Estimates, from a fitted model

Columns: ML-estimated energy gap [eV]; ML-estimated hardness [GPa]; ML-estimated Debye temperature [kelvin]
B5As3P2 1.9 22.6 743
Na2AgTe6As5 1.0 0.91 171
Cs2Ge2Se5 2.1 1.17 128
AgNb3(LaO3)4 1.8 8.6 413
Al4Cl6H 4.4 1.24 201
Sr2FeRuO6 1.1 9.5 433
Ba0.2Sr0.8GdCuSe3 2.0 2.22 225
Ge(SO3)2 5.8 3.79 318
PbK(PSe4)2 1.8 1.28 149
Gd2MgTi3O10 3.5 9.3 531
Cu2.06Zn1.02Ge0.5643P0.0057Si0.41Se4 1.6 3.17 268
Ga4SnTe7 1.2 2.21 184
GaSb0.74As0.26 0.66 4.83 285
Bi8Pt3I2O17 1.8 3.54 214
TaNiO3 2.7 11.3 423
K3MnRh3O8 1.2 5.7 336
Lu3Si5N9O 4.2 19.0 584
Y(CuS)3 1.7 2.73 306
Ti0.6As0.4S3 1.5 1.52 242
K4MgP2 1.4 1.20 228
Rb3CuTeS9 1.9 1.40 194
cubic Na2.26As0.6Se0.74 (No. 225) 1.3 1.51 269
In1.7Nd0.3Te3 0.9 1.52 165
Co0.94Ni0.06MnO3 1.4 9.3 545